At the ML-hybrid DFT (HSE06) level, P₄GeSe₇ [P3̄m1] shows an ion-clamped dielectric constant of 24.2.
According to ML-hybrid DFT (HSE06), SrYInO₄ [Pca2₁] has an ion-clamped dielectric constant of 3.74.
At the ML-hybrid DFT (HSE06) level, CsGaUO₂(SbO₄)₂ [P1̄] shows an ion-clamped dielectric constant of 3.02.
At the ML-hybrid DFT (HSE06) level, Zr₃Si₂Ge₄O₁₈ [P1] shows an ion-clamped dielectric constant of 3.45.
At the ML-DFT (r2SCAN) level, Cr2WO8 [Cmm2] shows an electronic part of the relative permittivity at the r²SCAN level of 4.99.
At the ML-DFT (r2SCAN) level, CdZnInSeF₅ [Cmmm] shows an electronic part of the relative permittivity at the r²SCAN level of 3.44.
At the ML-hybrid DFT (HSE06) level, MgCd₃Se₂S₂ [P4̄m2] shows an ion-clamped dielectric constant of 5.14.
At the ML-DFT (r2SCAN) level, Cu2Hg3SiS6 [P212121] shows an electronic part of the relative permittivity at the r²SCAN level of 9.1.
At the ML-HSE06, on the structure from r2SCAN level, Ge₃Se₇ [P1̄] shows a high-frequency dielectric constant (HSE06) of 5.73.
At the ML-hybrid DFT (HSE06) level, KMnO₄ [Pnma] shows an ion-clamped dielectric constant of 2.79.
At the ML-r2SCAN+U and HSE06 level, BaZr(PO₄)₂ [P1̄] shows an ion-clamped dielectric constant of 2.93.
At the ML-DFT (r2SCAN) level, CaWN₃ [C2/m] shows an electronic part of the relative permittivity at the r²SCAN level of 7.64.